Every entry in this file is a machine-learned estimate of what the listed functional would return, not a calculated or measured result. Some random noise has been added.

Applied to the (Sc<sub>Hf</sub> + Se<sub>O</sub>) complex in o-HfO<sub>2</sub> (Pca2<sub>1</sub>), ML-DFT-HSE06 gives the E<sub>bind</sub> (positive = bound) for neutral defects as 0.8 eV.
Modelling an interface between ScNiSi (relaxed from COD 1523283) and Si(001) containing a single Zn interstitial (remark: an idealized interface) with ML-DFT-r2SCAN, one finds that the energy of segregation (dopant at the optimal interface site minus dopant in the semiconductor) is -1.70 eV.
The segregation energy per atom (most stable interface position minus a position inside the semiconductor) obtained with ML-DFT-r2SCAN for an interface between Al (fcc) and Ge(001) containing substitutional Mg on the Ge site (remark: an idealized interface) is -1.51 eV.
In the case of B-type pentoxide-type Nb2O5(110) coated with Ni(001), with 8.2e14 atoms/cm² of O at the boundary (remark: not checked against measurements), the relaxed film-substrate work of separation from ML-DFT-r2SCAN is 0.70 J/m².
Here the best-site segregation energy for Zn on the Si sublattice at the interface that Si(001) forms with YRh (remark: an idealized interface) is given by ML-DFT-r2SCAN as -1.77 eV.
The entry for Cl_As–Si_B in cubic BAs (No. 216) records the ML-DFT-HSE06 association energy (energy cost of separating the pair) for neutral defects as 0.6 eV.
ML-DFT-HSE06 puts the binding energy (> 0 is attractive) for neutral pair from neutral constituents for Bi on Si's site next to interstitial Zr in 3C-SiC (F-43m) at 0.7 eV.
Our ML-DFT-HSE06 estimate of the binding energy (neutral pair from neutral constituents, energy cost of separating the pair) for a vacancy of O next to Hf on Zn's site in InGaZnO4 (P2/m, an ordered alloy) is about -0.5 eV.
